Predictions of a model fitted to DFT for real and hypothetical materials (not first-principles results).

ML-DFT-r2SCAN predicts that intermetallic LaMg₄Pd₂ [P4₂/mnm] has a reflectance at a wavelength of 633 nm of 67.5 %. ML-r²SCAN+rVV10 gives BaLaSe₂ (barium lanthanum selenide) [P6₃/mmc] a reflectivity at the dip of 6.1 %. ML-DFT-r2SCAN gives Hg₃ZnS₄ (mercury zinc sulfide) [I-42m] a net magnetization of 0.000 Bohr magnetons per atom. ML-DFT-r2SCAN predicts that YCrCoSi₂ (yttrium chromium cobalt silicide) [P6₄22] has a stiffness matrix element C33 of 232 GPa. ML-r²SCAN+rVV10, against HSE06's band edges predicts that Hᵢ in GeSe [Pnma] has a deepest defect energy level (above the VBM or below the CBM, whichever is closer) of 0.433 eV. ML-DFT-r2SCAN predicts that Cu₃Pt₃Se₄S₈ [Fmmm] has a real part of the dielectric constant at a wavelength of 633 nm of 9.7. ML-DFT-r2SCAN predicts that CaLaCu₂Si₂ (calcium lanthanum copper silicide) [P-3m1] has a reflectance at a wavelength of 450 nm of 35.5 %. ML-r²SCAN+rVV10 predicts that KTa₃Cr₂Se₁₁ (potassium tantalum chromium selenide) [C2/m] has a V/N of 25.4 Å^3/atom.